Machine-learned estimates follow: all values approximate what the named method would give, and none is a calculation or measurement. Some random noise has been added.

The interstitial-to-cluster binding energy that ML-HSE06 assigns to a monovacancy with three Bi substituted in its first shell in silicon with one vanadium atom in an interstitial position attached (remark: all defects neutral) is about 1.3 eV.
For a vacancy decorated with three Ga on adjacent substitutional sites in Ge after capturing a single Na interstitial, the neutral-interstitial binding energy at the ML-HSE06 level of theory is 1.93 eV.
System: PtSn on Si(110) with interstitial Na at the interface (remark: an idealized interface); functional: ML-r2SCAN; best-site segregation energy (interface minus semiconductor interior): -1.8 eV.
Checked the ML-HSE06 binding energy for an extra Ti atom between lattice sites immediately neighbouring a single Na interstitial in GaN (remark: all defects neutral) and got 1.12 eV.
Q: What is the ML-HSE06 neutral-pair binding energy for a defect pair in monolayer WS2 with Br at a site normally held by S next to an extra Ti atom on the monolayer? A: 3.47 eV.
What does ML-HSE06 give for the defect-pair binding energy of an extra Na atom between lattice sites next to Nb on the Ga sublattice in β-Ga2O3 (remark: all defects neutral)? about 0.2 eV.
